- Hg-Ir compound HgIr [No. 166]: ML-r²SCAN phonon free energy at 1000 K -554 meV per atom
- Au3InNb2Pd3Sc3 [No. 8]: ML-r²SCAN interband contribution to ε_2 at 1 eV 39.2
- B6Co2HfNi2O18Pr2 [No. 2]: ML-r²SCAN+U hole effective mass along the c axis 9.3 m0
- AlB2Na3O6 [No. 2], 300 K: ML-r²SCAN median τ_ph (heat carriers) 2.13 ps
- Cu6Ga6S9Se7Si2 [No. 5], 300 K: ML-r²SCAN heat-carrier mean free path (median) 174 nm
- Sr2PuTiO6 [P21/c], at 300 K: ML-r²SCAN median group speed of heat-conducting phonon modes 2.73 km/s
- Ti-Al-Au-Zn compound TiAlAuZn [No. 216]: ML-r²SCAN total density of states (TDOS) at E_F 0.396 per eV per atom
- NiRh6RuSb [No. 225]: ML-r²SCAN+rVV10 magnetic polarization J 0.183 T